{"compound": "AlPrSrO4", "space_group": "I4mm", "method": "ML-r2SCAN", "electronic dielectric constant": 3.96}
{"compound": "Mo7Zr4SeO32", "space_group": "P1", "method": "ML-HSE06", "electronic dielectric constant": 3.55}
{"compound": "Li5Pr4Ge4O16F", "space_group": "P2", "method": "ML-HSE06", "electronic dielectric constant": 3.23}
{"compound": "ordered Mg0.5Zn0.5GeAs0.5P1.5", "space_group": "P1", "method": "ML-r2SCAN", "r2SCAN-calculated ε_inf": 9.8}
{"compound": "C17H16BrNO", "space_group": "P2_1", "method": "ML-r2SCAN", "r2SCAN-calculated ε_inf": 2.92}
{"compound": "Ta2YAcO8", "space_group": "P4/ncc", "method": "ML-r2SCAN", "electronic dielectric constant": 4.26}
{"compound": "HgTl7Ca14Na9Cl46", "space_group": "P-1", "method": "ML-r2SCAN", "r2SCAN-calculated ε_inf": 2.84}
{"compound": "Mg3SiPN5", "space_group": "P1", "method": "ML-r2SCAN", "r2SCAN-calculated ε_inf": 4.06}
{"compound": "Mo3Lu2HoCa6O18", "space_group": "P2_1/c", "method": "ML-HSE06", "electronic dielectric constant": 4.55}
{"compound": "GaCa3Na3P4", "space_group": "P6_3mc", "method": "ML-HSE06", "electronic dielectric constant": 6.44}
{"compound": "P3N5", "space_group": "Cmcm", "method": "ML-r2SCAN", "electronic dielectric constant": 4.15}
{"compound": "V2CrLi3O6", "space_group": "C2/m", "method": "ML-r2SCAN+U and HSE06", "electronic dielectric constant": 4.43}
{"compound": "Mg2K2Rb4O5", "space_group": "C2/m", "method": "ML-HSE06", "electronic dielectric constant": 2.80}
{"compound": "Zn2Sn3V2O13", "space_group": "P21/c", "method": "ML-r2SCAN", "r2SCAN-calculated ε_inf": 4.78}
{"compound": "TlAg2RuCl6", "space_group": "R-3", "method": "ML-r2SCAN and r2SCAN+rVV10", "electronic dielectric constant": 5.05}
{"compound": "SrGaBSe4", "space_group": "P2/c", "method": "ML-r2SCAN and r2SCAN+rVV10", "electronic dielectric constant": 5.76}
{"compound": "Al2BiTe4", "space_group": "I4/m", "method": "ML-r2SCAN", "r2SCAN-calculated ε_inf": 9.2}
{"compound": "Sr4SiN4", "space_group": "P2_1/c", "method": "ML-r2SCAN", "r2SCAN-calculated ε_inf": 5.45}
{"compound": "Ca2KB15C3", "space_group": "Pmna", "method": "ML-r2SCAN", "r2SCAN-calculated ε_inf": 7.27}
{"compound": "Na3Ti2V3CrSe12", "space_group": "Pm", "method": "ML-r2SCAN", "r2SCAN-calculated ε_inf": 11.8}
{"compound": "ZnGe10Te4S18", "space_group": "Fmmm", "method": "ML-r2SCANh", "electronic dielectric constant": 6.09}
{"compound": "In3AsO7", "space_group": "C222_1", "method": "ML-r2SCAN", "r2SCAN-calculated ε_inf": 4.56}
{"compound": "ZnBa2SbN", "space_group": "P2_1/m", "method": "ML-HSE06", "electronic dielectric constant": 8.2}
{"compound": "Be2Mg2ON2", "space_group": "R-3m", "method": "ML-HSE06", "electronic dielectric constant": 3.85}